Surrogate-model predictions

estimated r2SCAN+rVV10 gives tetragonal BiOBr(001) covered by cubic Pd3Sn(110) (remark: this method failed a lab check: work of separation) an interfacial work of separation of 0.8 J/m^2. estimated r2SCAN+rVV10 gives tetragonal CuGaSe2(110) covered by orthorhombic InOF(100) an interfacial work of separation of 1 J/m^2. estimated r2SCAN+rVV10 gives P63/mmc Ta3AlC2(0001) on Pmc21 AlGaN2(010) [wurtzite (10-10)] (remark: this method failed a lab check: work of separation) an interfacial work of separation of 4 J/m^2. estimated r2SCAN+rVV10 gives TiSi2(001) [Cmcm] covered by cubic LaMg(100) an interfacial work of separation of 2.3 J/m^2. estimated r2SCAN+rVV10 gives rhombohedral perovskite PrAlO3(11-20) covered by cubic Ir(110) (remark: this method failed a lab check: work of separation) an interfacial work of separation of 2.3 J/m^2. estimated r2SCAN+rVV10 predicts that cubic Ca(100) covered by orthorhombic ZrPtGe(100) has an interfacial work of separation of 2.7 J/m^2. estimated r2SCAN+rVV10 gives P63/mmc Hf2S(0001) on Fm-3m BaF2(111) (remark: this method failed a lab check: work of separation) an interfacial work of separation of 1 J/m^2. estimated r2SCAN+rVV10 gives rhombohedral Cs2O(0001) covered by orthorhombic Ca2SnO4(010) an interfacial work of separation of 0.6 J/m^2.